Mg3CrN4 (C2/c, No. 15), neutral N vacancy defect (Vac(N)), nitrogen chemical potential at its upper limit by ML-r²SCAN => E_f 2.04 eV
BaSrGa2 (Amm2, No. 38), neutral Ga vacancy defect (Vac(Ga)), gallium chemical potential at its upper limit by ML-r²SCAN => E_f 1.15 eV
YOsIr (Amm2, No. 38), neutral Ir vacancy defect (Vac(Ir)), iridium chemical potential at its upper limit by ML-r²SCAN => E_f 2.56 eV
Cs8Zr3TiO12 (Cmcm, No. 63), neutral O vacancy defect (Vac(O)), oxygen chemical potential at its upper limit by ML-r²SCAN => E_f 5.96 eV
Nb7Ge7Sb17S41 (Imma, No. 74), neutral Nb vacancy defect (Vac(Nb)), niobium chemical potential at its upper limit by ML-r²SCAN => E_f 3.47 eV
Mg5InSn6 (Immm), neutral Sn vacancy, Sn-rich by ML-r²SCAN => E_f 0.06 eV
Na2MgSiO4 (Pc), neutral O vacancy, O-rich by ML-HSE06 => E_f 6.01 eV
Na2BeO2 (I-42d, No. 122), neutral O vacancy defect (Vac(O)), oxygen chemical potential at its upper limit by ML-r²SCAN => E_f 6.38 eV
MnS (F-43m, No. 216), neutral S vacancy defect (Vac(S)), sulfur chemical potential at its upper limit by ML-r²SCAN => E_f 4.45 eV
BaAlF5 (P2_1/c, No. 14), neutral F vacancy defect (Vac(F)), fluorine chemical potential at its upper limit by ML-r²SCAN => E_f 6.74 eV
Sr2Mg12Sn7 (P-3), neutral Sn vacancy, Sn-rich by ML-r²SCAN => E_f 2.13 eV
ZrGa2S3 (C2/m, No. 12), neutral S vacancy defect (Vac(S)), sulfur chemical potential at its upper limit by ML-r²SCAN => E_f 3.03 eV
Mn3Al (Fm-3m, No. 225), neutral Mn vacancy defect (Vac(Mn)), manganese chemical potential at its upper limit by ML-r²SCAN => E_f 0.87 eV
Cu2Sn (P-62m, No. 189), neutral Sn vacancy defect (Vac(Sn)), tin chemical potential at its upper limit by ML-r²SCAN => E_f 0.07 eV
Ca3Sc4ZnO10 (Aea2), neutral Ca vacancy, Ca-rich by ML-r2SCAN+U => E_f 8.18 eV
Cr3Cu3HgSbTeSe8 (Cm, No. 8), neutral Se vacancy defect (Vac(Se)), selenium chemical potential at its upper limit by ML-r2SCAN+rVV10 => E_f 1.75 eV